Values estimated by a neural network (not calculations).

[ML-r2SCAN+rVV10] CsNpH₂Cl₈ (space group P1̄): splitting between the lowest and second-lowest conduction bands = 0.22 eV
[ML-DFT-r2SCAN] Ca2ZnPN (space group P21/m), at 300 K: anharmonic phonon linewidth as a percentage of phonon frequency (weighted by heat capacity) = 1.76
[ML-r2SCAN+U+rVV10 shifted to the HSE06 gap] K₅MnCl₈ (space group Cmmm): refractive index at 589 nm = 1.65
[ML-DFT-r2SCAN] La6CuSi2 (space group Immm), neutral Cu vacancy: net moment change per monovacancy (ΔM_vac) = 0.006 μ_B
[ML-DFT-r2SCAN] La₅Sn₁₃ (space group C2/m): universal anisotropy index (5G_V/GR + KV/KR − 6) = 0.56
[ML-r2SCAN+rVV10, against HSE06's band edges] HgBe₇Te₈ (space group Pm), H interstitial (Hᵢ): deepest defect energy level (above the VBM or below the CBM, whichever is closer) = 0.442 eV
[ML-DFT-r2SCAN] Au3P11 (space group Pmma): hole Fröhlich parameter αh = 0.058
[ML-r2SCAN+rVV10] MgW4AuO12 (space group P3): E-modulus = 172 GPa